{"compound": "a-Al2O3 with a Zr3Ni overlayer, with 7 interfacial O atoms per nm²", "method": "ML-r2SCAN", "remark": "a learned potential made the glass", "unrelaxed interfacial separation energy per unit area [J/m²]": 2.75}
{"compound": "pyrochlore La2Zr2O7 (110) on top of cubic Si (111)", "method": "ML-r²SCAN+rVV10 with HSE06 band edges", "VBM of La2Zr2O7 relative to Si [eV]": -3.16}
{"compound": "monoclinic C2H4K2N8O2", "space_group": "#14", "method": "ML-r²SCAN+rVV10", "effective mass of a hole (m*h) [m0]": 11.1}
{"compound": "AlN (000-1)–NbRh3 interface", "method": "ML-r²SCAN with HSE06 band edges", "remark": "this method failed a lab check", "Ec − EF at the interface [eV]": 2.31}
{"compound": "amorphous S0.61Ga0.24Ge0.15", "method": "an ML model of a learned potential", "mass density [g/cc]": 3.15}
{"compound": "interface of β-Al0.75In0.5Ga0.75O3 with β-(AlxIn1−x)2O3 (x = 0.75), strained to β-Al1.25Ga0.75O3 (010)", "method": "an ML model of a dielectric-dependent hybrid+SOC", "remark": "this method failed a lab check", "VBM of β-Al0.75In0.5Ga0.75O3 relative to β-Al1.5In0.5O3 [eV]": 0.32}
{"compound": "triclinic Sr3La4Cd2Bi6O20(010)", "space_group": "#2", "system": "from the bulk band edges", "method": "ML-HSE06", "E_vac − E_VBM [eV]": 5.28}
{"compound": "orthorhombic Si2Sn3Sb5As5(010)", "space_group": "#44", "method": "ML-r²SCAN+rVV10", "specific surface energy [J/m²]": 0.46}
{"compound": "YVO4", "space_group": "I41/amd", "system": "Zr on Y's site", "method": "ML-r²SCAN with HSE06 band edges", "remark": "further charges may be stable", "(+/0) thermodynamic transition level above the valence band edge [eV]": 3.68}
{"compound": "monoclinic Mg2Ge2AsP3", "space_group": "#5", "system": "Al_{Mg} center", "method": "ML-HSE06", "remark": "further charges may be stable", "(+/0) thermodynamic transition level above the valence band edge [eV]": 1.96}
{"compound": "amorphous Te0.82Sb0.13Se0.05", "method": "ML-r²SCAN+D3", "remark": "a learned potential made the glass", "predicted bandgap without tail states [eV]": 0.85}
{"compound": "interface of Al0.3125Ga0.6875As0.6875P0.3125 with In0.4375Ga0.5625As0.25Sb0.75, strained to Al0.4375Ga0.5625Sb (001)", "method": "ML-HSE06+SOC", "remark": "this method failed a lab check", "VBM of Al0.3125Ga0.6875As0.6875P0.3125 relative to In0.4375Ga0.5625As0.25Sb0.75 [eV]": -0.37}
{"compound": "amorphous Mg0.59Si0.28Ti0.07Ta0.06Ox", "method": "ML-r2SCAN", "remark": "a learned potential made the glass", "ΔEf [eV/atom]": -2.95}
{"compound": "rhombohedral SrMgAu4O8", "space_group": "#166", "method": "ML-GW (G0W0@r²SCAN)", "predicted E_gap [eV]": 3.45}
{"compound": "cubic SrIr(111)", "space_group": "#221", "method": "ML-r2SCAN", "specific surface energy [J/m²]": 0.63}
{"compound": "trigonal MnSeS", "space_group": "#156", "method": "ML-r²SCAN+D4", "direction-averaged phonon thermal conductivity of the isotopically pure crystal at room temperature from the Boltzmann transport equation with r2SCAN [W m⁻¹ K⁻¹]": 22.9}
{"compound": "orthorhombic perovskite ZrPbO3", "space_group": "#55", "method": "ML-HSE06", "optical dielectric constant": 5.34}
{"compound": "amorphous S0.7Ge0.23Sb0.07", "method": "ML-HSE06", "remark": "a learned potential made the glass", "predicted bandgap without tail states [eV]": 2.98}
{"compound": "F-43m InSb(110) on Fd-3m Si(100)", "method": "ML-r²SCAN+rVV10 with HSE06 band edges", "VBM of InSb relative to Si [eV]": 0.22}
{"compound": "Ca2Ga(CN3)(CN2)", "space_group": "P1", "method": "ML-HSE06", "predicted E_gap [eV]": 3.39}
{"compound": "Be23Ge5N22", "space_group": "Pmm2", "system": "(010) surface", "method": "ML-r2SCAN", "E_vac − E_VBM [eV]": 5.46}
{"compound": "monoclinic CaMgGe2O6", "space_group": "#15", "system": "La_{Ca} center, at the allowed chemical potentials that minimize its formation energy", "method": "ML-r²SCAN with HSE06 band edges", "remark": "further charges may be stable", "formation energy with the Fermi level at midgap [eV]": -0.67}
{"compound": "tetragonal Zr8Ru", "space_group": "#139", "method": "ML-r2SCAN", "ΔEf [eV/atom]": -0.06}
{"compound": "cubic Ti3RuCo2C", "space_group": "#227", "method": "ML-r2SCAN", "compression modulus [GPa]": 207}